# Neural-network predictions for possibly hypothetical materials

When the Ge₀.₂₈₁₂₅Si₀.₇₁₈₇₅–Ge₀.₂₅Si₀.₇₅ heterointerface on Si₀.₅Ge₀.₅(001) is calculated with ML-HSE06+SOC (remark: this method failed a lab check), the VBM of Si₀.₇₁₈₇₅Ge₀.₂₈₁₂₅ relative to Si₀.₇₅Ge₀.₂₅ is 0.02 eV.
When La3Pt2 (R-3) is calculated with ML-r2SCAN+rVV10, the bulk modulus B0 is 64 GPa.
We ran ML-r²SCAN on La₂Ir₃InP₄ (P4̄m2, #115) and found that its shear modulus is 60 GPa.
When Ce₁₀Zr₂CuIr₈Pd₃ (Imm2, #44) is calculated with ML-LDA, the shear modulus is 32.7 GPa.
We ran ML-r2SCAN+U and HSE06 on Ti₂VO₂(NO₄)₂ (P2₁/c, #14) and found that its clamped-ion dielectric permittivity ε(∞) is 3.84.
We ran an ML model of the study of a defect (r2SCAN, against HSE06's band edges) on H in an interstitial position in Sr₆Si₂O (P2₁/c, #14) (remark: further charges may be stable) and found that its ΔHf of the defect at EF = E_VBM + Eg/2 in its most favorable growth limit is 0.05 eV.
When the (010) surface plane of Mg₃Be₄Te₇ (P2₁, #4) is calculated with an ML model of the study of adsorption in HSE06+D4 (starting from r2SCAN+rVV10's structures), the E_ads of CO (HSE06+D4) is -0.82 eV.
We ran ML-r2SCAN+rVV10 on amorphous Sn51Al30Ba19 oxide (remark: a learned potential made the glass) and found that its energy of formation ΔEf is -2.39 eV/atom.
We ran ML-r²SCAN on ErTl₃Ga₃Ir₃S₃ (I4̄m2, #119) and found that its ħω_p is 1.79 eV.
We ran ML-r2SCAN+rVV10 on the (0001) surface plane of NaRhSe₂ (P3̄m1, #164) and found that its valence band maximum below the vacuum level is 2.04 eV.
When CsRuSe2 (C2/c) is calculated with ML-r2SCAN+rVV10, the electron effective mass m* is 3.3 m_e.
We ran ML-HSE06+SOC on Zn0.375Cd0.625Se/Zn0.4375Cd0.3125Mg0.25S0.125Se0.875 on GaAs(001) (remark: this method failed a lab check) and found that its CBM of Zn₀.₄₃₇₅Cd₀.₃₁₂₅Mg₀.₂₅S₀.₁₂₅Se₀.₈₇₅ relative to Zn₀.₃₇₅Cd₀.₆₂₅Se is 0.37 eV.